{"compound": "BiFe(BO3)2", "space_group": "No. 148", "method": "ML-r²SCAN", "electronic part of the relative permittivity (εel)": 4.89}
{"compound": "CuSbP2Te6", "space_group": "No. 148", "method": "ML-r²SCAN", "ε∞ (r2SCAN)": 16.7}
{"compound": "Cu8NiGe7O8N8", "space_group": "No. 8", "method": "ML-r²SCAN", "ε∞ (r2SCAN)": 5.76}
{"compound": "Sm2O2Se", "space_group": "No. 164", "method": "ML-HSE", "electronic part of the relative permittivity (εel)": 5.01}
{"compound": "Sc2InAgTe5", "space_group": "I-42d", "method": "ML-r2SCAN and r2SCAN+rVV10", "electronic part of the relative permittivity (εel)": 10.5}
{"compound": "Ba2RhF7", "space_group": "P21/c", "method": "ML-r²SCAN", "electronic part of the relative permittivity (εel)": 2.67}
{"compound": "GdLaTeO6", "space_group": "No. 1", "method": "ML-r2SCAN+U and HSE06", "electronic part of the relative permittivity (εel)": 3.74}
{"compound": "Au3CuTeS", "space_group": "No. 4", "method": "ML-r²SCAN", "ε∞ (r2SCAN)": 12.9}